Rough figures, taken from calculations and perturbed at random.

Entry for migration of the tantalum interstitial in α-quartz GeO<sub>2</sub> (P3<sub>1</sub>21, q=+5) (remark: r2SCAN's barrier changed by +0.38 eV from the smaller supercell to the larger, so it may not be converged in the cell's size): approximate HSE06 hybrid DFT migration barrier (in all three dimensions) = about 1.71 eV.
For reference, the approximate r2SCAN meta-GGA migration barrier (in all three dimensions) for migration of the helium interstitial in rocksalt TaC (Fm-3m) is about 0.73 eV.
System: In migration by the vacancy mechanism in Ta (Im-3m, bcc, on Ta's site, paired with a vacancy of Ta); functional: approximate r2SCAN meta-GGA; migration barrier (in all three dimensions): 1.32 eV.
The approximate r2SCAN meta-GGA value of the migration barrier (along [1 -1 -1]) for V<sub>O</sub>-mediated N<sub>O</sub> diffusion in garnet Y<sub>3</sub>Al<sub>5</sub>O<sub>12</sub> (Ia-3d, q=-1) (remark: At the highest saddle the closed shell isn't the lowest electronic state) is about 3.32 eV.
According to approximate r2SCAN meta-GGA, the migration barrier (within the (0 0 1) plane) for V<sub>O</sub>-mediated F<sub>O</sub> diffusion in tetragonal SnO (P4/nmm, q=+1) equals 1.52 eV.
The migration barrier (within the (0 0 1) plane) that approximate r2SCAN meta-GGA assigns to migration of the ruthenium interstitial in wurtzite AlN (P6<sub>3</sub>mc, q=+2) is about 3.4 eV.
The value we adopt for the approximate r2SCAN meta-GGA migration barrier (in all three dimensions) of migration of the indium interstitial in zincblende ZnTe (F-43m, q=+3) (remark: In r2SCAN a form with the displaced host atom further from the guest, or the host further rearranged, lies up to 0.9 eV below the lowest compact form) is about 0.4 eV.
